Machine-learning estimates for real and hypothetical materials.

1. Be3Cu2Te4Pb3Se4 (P-1): ML-r²SCAN+rVV10 elastic stiffness constant C33 66 GPa
2. RhPd2Te4 (P2/m): ML-r²SCAN+rVV10 elastic stiffness constant C33 121 GPa
3. orthorhombic La-Ag-Ga-Al compound La₂AgGa₃Al₄ (#21): ML-r2SCAN elastic stiffness constant C33 135 GPa
4. trigonal SrYGe₂Zn₂ (#164): ML-r2SCAN elastic stiffness constant C33 96 GPa
5. tetragonal GaGe₁₂Pt₂Rh (#123): ML-r2SCAN elastic stiffness constant C33 168 GPa
6. CaAlGe (Cc): ML-r2SCAN elastic stiffness constant C33 92 GPa
7. monoclinic Ca-Ag-Ga compound Ca₂Ag₂Ga₃ (#12): ML-r2SCAN elastic stiffness constant C33 97 GPa
8. tetragonal CNbO₄ (#109): ML-PBEsol+U elastic stiffness constant C33 303 GPa
9. La2NbSnO (P4/mmm): ML-r2SCAN elastic stiffness constant C33 162 GPa
10. monoclinic TlCuMnTe₂Se (#11): ML-r²SCAN+rVV10 elastic stiffness constant C33 52 GPa
11. tetragonal Ca-Ir-Pd-In compound Ca₂Ir₃PdIn₄ (#115): ML-r2SCAN elastic stiffness constant C33 142 GPa
12. Ti9H17GeO6 (P21): ML-r²SCAN+rVV10 elastic stiffness constant C33 135 GPa